{"compound": "Zn2Sc6ON", "space_group": "Fm-3m", "method": "ML-r2SCAN meta-GGA", "predicted band gap [eV]": 0.00}